# ML estimates for possibly hypothetical materials

ML-r²SCAN and r²SCAN+rVV10 gives AlCl3 (C2/m) an electronic permittivity of 3.0. ML-r²SCAN+U and HSE06 gives Lu2Ti2O7 (Fd-3m) an electronic permittivity of 5.0. ML-r²SCAN predicts that CsAgZrSe2S (Cmcm) has an electronic permittivity of 7.6. ML-r²SCAN+rVV10 and HSE06 gives In2SiGeO7 (I-4m2) an electronic permittivity of 3.4. ML-GGA-PBEsol gives orthorhombic Nd2TiO5 an electronic permittivity of 4.6. ML-HSE gives tetracalcium phosphate (Ca4O(PO4)2) an electronic permittivity of 2.7. ML-r²SCAN gives La2TeO6 (P2_12_12_1) an electronic permittivity of 3.9. ML-HSEsol gives clinopyroxene SrMnGe2O6 an electronic permittivity of 3.3. ML-r²SCAN and r²SCAN+rVV10 predicts that Sr3Te2S (P-3m1) has an electronic permittivity of 5.1. ML-r²SCAN gives Li3SnTe3 (P-31m) an electronic permittivity by r2SCAN of 7.7. ML-HSE gives K3CaMg2F9 (P-3m1) an electronic permittivity of 2.0. ML-r²SCAN predicts that Ca2OSe (C2/c) has an electronic permittivity by r2SCAN of 4.4. ML-r²SCAN predicts that Li6BaS4 (P6_3mc) has an electronic permittivity of 3.9. ML-HSE predicts that Ca3Al6Co2Si3O21 (P-1) has an electronic permittivity of 3.1. ML-HSE predicts that Y2Ge2O7 (Fd-3m) has an electronic permittivity of 3.9. ML-r²SCAN predicts that RaAl2O4 (P6_322) has an electronic permittivity of 2.9. ML-HSE gives CsBiSnTe3 (P1) an electronic permittivity of 11. ML-HSE06, on the structure from r²SCAN+U gives MnTaO3 (Pnma) an electronic permittivity of 6.0. ML-r²SCAN gives Ta6IrRuO18 (P-1) an electronic permittivity of 6.8. ML-r²SCAN+U and HSE06 gives orthorhombic ZnSiO3 pyroxene an electronic permittivity of 2.9. ML-HSE gives BaRa2Mo6Se3O27 (C2) an electronic permittivity of 3.6. ML-r²SCAN predicts that Y2O2Te (I4/mmm) has an electronic permittivity by r2SCAN of 6.4. ML-r²SCAN and r²SCAN+rVV10 gives SmTeBr (R-3m) an electronic permittivity of 5.7. ML-r²SCAN gives Li2Pr2O5 (Cmce) an electronic permittivity by r2SCAN of 4.1. ML-r²SCAN predicts that Zr3TeS5 (C2/c) has an electronic permittivity by r2SCAN of 10. ML-r²SCAN gives Ca9Al4Zn3Cd2O20 (R3m) an electronic permittivity of 3.5. ML-r²SCAN gives Al2MgO6 (P-31m) an electronic permittivity by r2SCAN of 3.3. ML-HSE predicts that Ca2LaReP2S4O8 (P-1) has an electronic permittivity of 3.8. ML-r²SCAN gives Cu2Sn3H4C3N14 (P-1) an electronic permittivity of 4.7. ML-HSE gives Ag(NH3)I (P2_1/m) an electronic permittivity of 3.7. ML-r²SCAN predicts that BaMgZr2O6 (Imm2) has an electronic permittivity of 4.2. ML-HSE predicts that LaNaV4O12 (P2_1/c) has an electronic permittivity of 3.5.